Machine-learning estimates for materials that may not exist (not first-principles results)

formula & space group & case & theory & remark & ionisation energy [eV] \\
\hline
HgBaB2O5 & C2, #5 & (001)-oriented surface & ML-r²SCAN & - & 4.9 \\
NbNaO2 & P63/mmc, #194 & (0001)-oriented surface & ML-r²SCAN & - & 2.6 \\
SiC & P-6m2, #187 & (0001)-oriented surface & ML-r²SCAN & - & 5.1 \\
HgMgO2 & C2221 & (110) surface & ML-r²SCAN & - & 6.1 \\
TiSb12O20 & I23, #197 & (110)-oriented surface & ML-r²SCAN & - & 5.8 \\
AgIn2SbO10Ge2 & P-1, #2 & (100)-oriented surface & ML-r²SCAN & - & 6.4 \\
N & Fd-3m, #227 & (311)-oriented surface & ML-r2SCAN+rVV10 & - & 8.5 \\
Bi3Sr2BaLi3 & P63/mcm, #193 & (11-22)-oriented surface & ML-r²SCAN & - & 3.5 \\
SnMgCs2Te4 & P-1, #2 & (1-10)-oriented surface & ML-r2SCAN+rVV10 & - & 4.5 \\
LaTlO2 & P41, #76 & (100)-oriented surface & ML-r2SCAN+rVV10 & - & 4.8 \\
Ru2Sc2F13 & P-1, #2 & (001)-oriented surface & ML-r²SCAN & - & 7.0 \\
Zn4GeN4 & P42/nmc, #137 & (001)-oriented surface & ML-r²SCAN & - & 4.1 \\
SrAl(HAsO4)(AsO4)·2H2O & P21 & (10-2) surface & ML-r2SCAN+rVV10 & - & 7.0 \\
XeF7N & I4/m, #87 & (112)-oriented surface & ML-r2SCAN+rVV10 & - & 9.1 \\
tetragonal TaO5P & - & (110)-oriented surface & ML-r2SCAN+rVV10 & - & 8.9 \\
RuMo2Se4 & P-1 & (100) surface & ML-r2SCAN+rVV10 & - & 5.3 \\
CaHI2 & C2/m, #12 & (112)-oriented surface & ML-r2SCAN+rVV10 & - & 6.5 \\
UB6O12 & P21/c, #14 & (210)-oriented surface & ML-r2SCAN+rVV10 & - & 7.8 \\
FeSe & P42/mmc, #131 & (211)-oriented surface & ML-r²SCAN & - & 5.2 \\
ThCo2Nd2BaO8 & P4/mmm, #123 & (102)-oriented surface & ML-r²SCAN & 4f levels left out & 3.9 \\
BeAlAsTe & P2221 & (110) surface & ML-r2SCAN+rVV10 & - & 5.6 \\
Hg3In2Mg9SrO16 & R3, #146 & (01-12)-oriented surface & ML-r²SCAN & - & 5.1 \\
ZrO7N2 & Pc, #7 & (010)-oriented surface & ML-r²SCAN & - & 8.5 \\
Fe3PPt3O5F9 & P21 & (100) surface & ML-r2SCAN+U & - & 6.9 \\